Neither calculated nor measured, every value below is a machine-learned model's estimate of what the named method would find. Some random noise has been added.

The ML-estimated r²SCAN functional places the relaxed work of separation (impurity left on the energetically preferred surface) for Rh(001) bonded to delafossite-type PdCoO₂(01-12) with an amount of magnesium equivalent to 0.17 ML in between (remark: not checked against measurements) at 2.1 J/m².
Entry for an interface holding 3.4 fluorine atoms per square nanometre between Nb(110) and anti-CdI2-type Ta₂C(01-11) (remark: this method has passed no lab check, and failed one on pairs that react): ML-estimated r2SCAN+rVV10 relaxed separation energy per unit area = 2.4 J/m².
If you need the relaxed separation work for a layer of W(110) on a substrate of rock salt-type ZrC(110) with oxygen impurities at 8.0e14 cm⁻² sandwiched between them (remark: not checked against measurements), ML-estimated r²SCAN gives 2.0 J/m².
With the ML-estimated r2SCAN+rVV10 functional, the work of separation after relaxation for Mg(0001) deposited over 8.8 atoms of sulfur per square nanometre on B-terminated aluminium diboride-type ScB₂(11-21) (remark: this method has passed no lab check, and failed one on pairs that react) works out to about 1.5 J/m².
Applied to Cu(001) bonded to rutile-type MgF₂(110) with chromium at a coverage of 0.46 ML in between (remark: not checked against measurements), ML-estimated r²SCAN gives the relaxed film-substrate work of separation as about 0.7 J/m².
Within ML-estimated r²SCAN, the relaxed interfacial work of separation for an overlayer of Sb(0001) on MnP-type NiSi(011) with 12.1 atoms of silicon per square nanometre at the buried interface (remark: not checked against measurements) comes to 0.0 J/m².
The entry for an interface holding 3.3 nitrogen atoms per square nanometre between Sn(100) and wolframite-type ZnWO₄(010) (remark: this method failed a lab check: a work of adhesion's change between two substrates) records the ML-estimated r2SCAN+rVV10 relaxed work of adhesion as 0.6 J/m².
Estimated relaxed separation energy per unit area for the interface between Rh(111) and zircon-type ZrSiO₄(100) containing aluminum at 1/2 monolayer coverage (remark: this method failed a lab check: a work of adhesion's change between two substrates) (ML-estimated r2SCAN+rVV10): about 1.6 J/m².
The ML-estimated r²SCAN data give the film-substrate work of separation (including relaxation, with the impurity remaining on the surface where it is more stable) for the Ta(110)/spinel-type MgAl₂O₄(001) stack with 3.1 atoms/nm² of oxygen between the layers (remark: not checked against measurements) as about 0.5 J/m².
When Ta(110) on rhombohedral trifluoride-type AlF₃(10-10) with an amount of titanium equivalent to 0.38 ML between them (remark: this method failed a lab check: a work of adhesion's change between two substrates) is treated with ML-estimated r2SCAN+rVV10, the relaxed work of adhesion is about 1.7 J/m².
According to ML-estimated r2SCAN+rVV10, the impurity-modified work of separation for the In(101)/tungsten carbide-type MoC(10-11) interface after the addition of oxygen at a coverage of 2/3 ML (remark: this method has passed no lab check, and failed one on pairs that react) equals 1.17 J/m².
The short answer is that the ML-estimated r2SCAN+rVV10 separation energy per unit area (after relaxation, impurity kept on the side that minimizes the energy) for Sn(100)/TaN(11-20) (ε-TaN type) with 13.4 sulfur atoms per square nanometre between film and substrate (remark: this method has passed no lab check, and failed one on pairs that react) is 0.33 J/m².
Turning to a film of Ca(111) on N-terminated ε-Fe2N-type Ta₂N(11-21) with 3.9e14 atoms/cm² of chlorine at the interface (remark: this method has passed no lab check, and failed one on pairs that react), the ML-estimated r2SCAN+rVV10 work of adhesion (energy per area to part the interface into relaxed surfaces, leaving the impurity where the energy is lower) amounts to 1.5 J/m².
Q: What is the ML-estimated r²SCAN relaxed interfacial work of separation for spinel-type ZnAl₂O₄(001) coated with Sn(100), with 1.2e15 atoms/cm² of nitrogen at the boundary (remark: not checked against measurements)? A: about 0.0 J/m².
The ML-estimated r²SCAN prediction for the relaxed work of separation of the Ta(110)/ZrO₂(101) (tetragonal zirconia type) interface with 7.3e14 carbon atoms per square centimetre (remark: not checked against measurements) is about 0.36 J/m².
